| compound | space group | system | method | remark | result |
|---|---|---|---|---|---|
| Ta₄₅Ti₄₃Cr₁₂ metallic glass | - | - | ML-r²SCAN | a learned potential made the glass | formation energy per atom 0.20 eV per atom |
| Sc₃Mg₂Ge₄ | C2/m | - | ML-r²SCAN | - | predicted electronic band gap 0.00 eV |
| hexagonal NbN(10-10)/TeO₂(101) contact, coincidence cell 2 | - | - | ML-r2SCAN+rVV10 with HSE06 band edges | this method failed a lab check | Φ_Bn 2.08 eV |
| amorphous 44.9La₂O₃–24.6Y₂O₃–30.5SiO₂ (mol%) | - | - | an ML model of a learned potential | - | density 5.34 g/cm^3 |
| MgPbWS₇F₅₄ | Im-3m | - | ML-r²SCAN | - | predicted electronic band gap 4.68 eV |
| CdTe | F-43m | Cl on Te's site | ML-HSE06 | further charges may be stable | charge-state transition level (+1/0) referenced to the VBM 1.55 eV |
| GaP with an amorphous Ta₀.₉Nd₀.₁O₂.₄₅ overlayer | - | - | ML-r2SCAN with hybrid band edges | a learned potential made the glass; this method failed a lab check; 4f levels left out | conduction band offset (insulator relative to the semiconductor) 0.74 eV |
| Ba₂La₄Nb₂O₁₃ | P-1 | - | ML-r²SCAN | - | compression modulus 112 GPa |
| a-C₃₂Si₅₁B₆N₁₁ (density 2.866 g/cm³) | - | - | ML-r2SCAN+rVV10 | a learned potential made the glass | formation energy per atom -0.02 eV per atom |
| ErAs/InGaP₂(001) | - | - | ML-r²SCAN | - | interfacial energy 0.31 J m⁻² |
| BeY/amorphous Al₂O₃ stack | - | - | ML-r²SCAN | a learned potential made the glass | work of adhesion W_ad for rigid separation 3.46 J m⁻² |
| ZrScCu | P4/nmm | - | ML-r²SCAN | - | compression modulus 93 GPa |
| Mo alloyed with Be (T = 650 K) | - | - | ML-r²SCAN | - | Gibbs free energy of grain boundary segregation -1.35 eV |
| Na₅Rh₃F₁₄ | P4/mnc | - | ML-HSE06 | - | optical dielectric constant 2.32 |
| BaGd₂Mn₂O₉ | P2₁/m | - | ML-r²SCAN | - | valence-band hole effective mass 6.9 m_e |
| SiO2 | Fddd | Mg on O's site | ML-HSE06 | further charges may be stable | charge-state transition level (+1/0) referenced to the VBM 4.22 eV |
| CsSiGe₃Pd₄Se₃ | F-43m | - | ML-HSE06 | - | predicted electronic band gap 0.00 eV |
| TlNb₃O₆(SeO₃)₂ | R32 | - | ML-r2SCANh | - | optical dielectric constant 4.33 |
| SrPtAs₂O₅ | Pmmn | - | ML-HSE06 | - | predicted electronic band gap 3.03 eV |
| SiTeSe | R3 | - | ML-HSE06 | - | predicted electronic band gap 2.42 eV |
| CdHg3Se4 | P-43m | interstitial Hg | ML-r2SCAN with HSE06 band edges | further charges may be stable | charge-state transition level (+1/0) referenced to the VBM 0.33 eV |
| amorphous 41.8B₂O₃–58.2HfO₂ (mol%) | - | - | ML-r2SCAN+rVV10 | a learned potential made the glass | density 5.48 g/cm^3 |
| Pd₅Pt₄Ge₄ | I4/m | - | ML-r²SCAN | - | compression modulus 179 GPa |
| amorphous Ge28Al17Se55 | - | - | an ML model of a learned potential | - | density 4.27 g/cm^3 |